Surrogate-model predictions

1. 4H-SiC (P63mc), nearest-neighbour configuration of Cl at an interstitial site and B substituting for Si: estimated HSE06 (remark: shallow levels aren't counted) transition level above valence band (+1/0) 0.03 eV
2. β-Ga2O3 (C2/m), nearest-neighbour pair of the Ni interstitial and Si at a site normally held by O: ML-estimated HSE06 (remark: shallow levels aren't counted) E(0/-1) − E_VBM 3.77 eV
3. BN (P63/mmc), Al atom at an interstitial site, q = 0, hexagonal: surrogate HSE06 rate-limiting migration barrier 0.39 eV
4. bulk 2H-WSe2, P on the Se site paired with a F atom at an interstitial site: ML-predicted HSE06 binding energy (positive if they attract) (between neutral defects) 0.36 eV
5. CuAu-type InGaAs2, Ba on In's site next to a vacancy of In, an ordered alloy: ML-predicted HSE06 neutral binding energy 1.28 eV
6. tetragonal SrTiO3 (I4/mcm), 1NN complex of a single O vacancy with Be at a site normally held by Ti: estimated HSE06 (remark: shallow levels aren't counted) ε(+2/0) above the valence band maximum 0.91 eV
7. α-Al2O3 (R-3c), Cl on O's site next to interstitial O: ML-predicted HSE06 binding energy (positive if they attract) (Cl_O(+1) + O_i(+1) → Cl_O–O_i(+2)) -0.07 eV
8. ZnO, Lu_int with charge +3, wurtzite: surrogate HSE06 long-range migration barrier 1.21 eV
9. zinc-blende InP, Be on In's site next to Li on In's site: estimated HSE06 charge-conserving binding energy for Be_In(-1) + Li_In(0) → Be_In–Li_In(-1) 0.3 eV
10. TiSi2, vacancy-assisted Au on Si sites (with V_Si), C54: ML-predicted r2SCAN rate-limiting migration barrier 1.33 eV
11. LaAlO3 (R-3c), palladium migration by the interstitial mechanism, rhombohedral, charge +3: ML-predicted r2SCAN activation energy for migration 1.96 eV
12. HfSiO4 (I41/amd), carbon atom occupying a silicon site next to scandium substituting for silicon: surrogate HSE06 (remark: shallow levels aren't counted) energy of the 0/-1 transition above the valence band top 1.48 eV